Crystal	Functional	Remark	Unrelaxed work of separation [J/m²]
crystalline Pd3HfC4/ZrO2 interface	ML-DFT (r2SCAN)	a learned potential made the glass	2.10
Mo3Ta/Al2O3 interface, interfacial oxygen 2 nm⁻²	ML-DFT (r2SCAN)	a learned potential made the glass	2.28
crystalline Ti3Ir/Al2O3 interface, interfacial oxygen 4.5 nm⁻²	ML-DFT (r2SCAN)	a learned potential made the glass	3.25
BiRu/ZrO2 interface	ML-DFT (r2SCAN)	a learned potential made the glass	0.09
crystalline Ta3Zr/HfO2 interface	ML-DFT (r2SCAN)	a learned potential made the glass	3.39
GaZn/Al2O3 interface	ML-DFT (r2SCAN)	a learned potential made the glass	0.75
crystalline VWN2 on amorphous HfO2	ML-DFT (r2SCAN)	a learned potential made the glass	2.26
crystalline Zr3Mo/HfO2 interface, interfacial oxygen 2 nm⁻²	ML-DFT (r2SCAN)	a learned potential made the glass	3.61
IrSc/ZrO2 interface	ML-DFT (r2SCAN)	a learned potential made the glass	3.91
crystalline Hf3Zr/ZrO2 interface, interfacial oxygen 4.5 nm⁻²	ML-DFT (r2SCAN)	a learned potential made the glass	3.81
LaTi/HfO2 interface, interfacial oxygen 2 nm⁻²	ML-DFT (r2SCAN)	a learned potential made the glass	3.50
SrIr on amorphous Al2O3	ML-DFT (r2SCAN)	a learned potential made the glass	1.94
crystalline PdZrC2/ZrO2 interface	ML-DFT (r2SCAN)	a learned potential made the glass	2.32
Ta3Sr on amorphous ZrO2	ML-DFT (r2SCAN)	a learned potential made the glass	2.67
crystalline W3Lu/HfO2 interface, interfacial oxygen 4.5 nm⁻²	ML-DFT (r2SCAN)	a learned potential made the glass	3.81
AuCa/HfO2 interface	ML-DFT (r2SCAN)	a learned potential made the glass	2.30
FeHf/ZrO2 interface, interfacial oxygen 7 nm⁻²	ML-DFT (r2SCAN)	a learned potential made the glass	3.62
crystalline W3TiN4/SiO2 interface	ML-DFT (r2SCAN)	a learned potential made the glass	0.68
crystalline Pb3Ta/HfO2 interface, interfacial oxygen 2 nm⁻²	ML-DFT (r2SCAN)	a learned potential made the glass	1.66
largely disordered Ru3Pb/HfO2 interface, interfacial oxygen 7 nm⁻²	ML-DFT (r2SCAN)	a learned potential made the glass	2.24
HfRe/SiO2 interface	ML-DFT (r2SCAN)	a learned potential made the glass	2.88
crystalline Ta3Pb on amorphous HfO2 with 2 O/nm² between them	ML-DFT (r2SCAN)	a learned potential made the glass	2.80
crystalline NiRu on amorphous ZrO2 with 2 O/nm² between them	ML-DFT (r2SCAN)	a learned potential made the glass	2.02
V3Sc on amorphous HfO2	ML-DFT (r2SCAN)	a learned potential made the glass	3.93